Estimated by a model fitted to DFT

{"formula": "P-3m1 Zr5Te6(10-11) on P63/mmc Os(10-10)", "xc": "estimated r²SCAN+rVV10", "work of separation [J/m²]": 2.57}
{"formula": "Pm-3m HoRh(100) on R-3m LiRhO2(10-14)", "xc": "estimated r²SCAN+rVV10", "remark": "this method failed a lab check: work of separation", "work of separation [J/m²]": 3.46}
{"formula": "Co (0001) in contact with Ta2B (101)", "xc": "estimated r²SCAN+rVV10", "remark": "this method has passed no lab check, and failed one on pairs that react", "work of separation [J/m²]": 4.47}
{"formula": "ThNi2 (10-11) [P6/mmm]/MgSiN2 (010) [Pna21]", "xc": "estimated r²SCAN+rVV10", "remark": "this method failed a lab check: work of separation", "work of separation [J/m²]": 2.06}
{"formula": "I4/mcm CuAl2(211) on Fm-3m Pb(110)", "xc": "estimated r²SCAN+rVV10", "work of separation [J/m²]": 1.34}
{"formula": "Cu (111) in contact with Ti-ended Ti2SnC (0001)", "xc": "estimated r²SCAN+rVV10", "remark": "this method has passed no lab check, and failed one on pairs that react", "work of separation [J/m²]": 4.16}
{"formula": "PrPt2 (110) [Fd-3m]/MgB2 (0001) [P6/mmm]", "xc": "estimated r²SCAN+rVV10", "work of separation [J/m²]": 4.05}
{"formula": "CuTe (001) [Pmmn]/Ca3VN3 (001) [Cmcm]", "xc": "estimated r²SCAN+rVV10", "remark": "this method failed a lab check: work of separation", "work of separation [J/m²]": 1.01}
{"formula": "Zr3Te (100) [I-4]/W (100) [Im-3m]", "xc": "estimated r²SCAN+rVV10", "work of separation [J/m²]": 4.51}
{"formula": "Ar (111) [Fm-3m]/AlF3 (0001) [R-3c]", "xc": "estimated r²SCAN+rVV10", "work of separation [J/m²]": 0.2}
{"formula": "Pt5Se4 (001) [P21/c]/ErMg (110) [Pm-3m]", "xc": "estimated r²SCAN+rVV10", "work of separation [J/m²]": 3.1}
{"formula": "Pm-3m PrB6(111) on Pm-3m Ti3InN(111)", "xc": "estimated r²SCAN+rVV10", "work of separation [J/m²]": 3.54}
{"formula": "Cu3Au (111) in contact with CaMoO4 (001)", "xc": "estimated r²SCAN+rVV10", "remark": "this method failed a lab check: a work of adhesion's change between two substrates", "work of separation [J/m²]": 0.51}
{"formula": "Ta2C (01-11) [P-3m1]/SbI3 (01-12) [R-3]", "xc": "estimated r²SCAN+rVV10", "remark": "this method failed a lab check: work of separation", "work of separation [J/m²]": 1.82}
{"formula": "RhSi (110) [P213]/YPo (100) [Fm-3m]", "xc": "estimated r²SCAN+rVV10", "work of separation [J/m²]": 2.07}
{"formula": "CaSnO3 (010) [Pnma]/AlP (110) [F-43m]", "xc": "estimated r²SCAN+rVV10", "work of separation [J/m²]": 2.02}